Estimates for ideal, clean interfaces

hexagonal Nb2AlC(0001) on monoclinic Y2Si2O7(110)
functional: ML-estimated r²SCAN+rVV10
remark: this method failed a lab check: work of separation
ideal work of separation: 1.68 J m-2

face-centered cubic Au(110) on orthorhombic Pd3Te2(010)
functional: ML-estimated r²SCAN+rVV10
ideal work of separation: 2.04 J m-2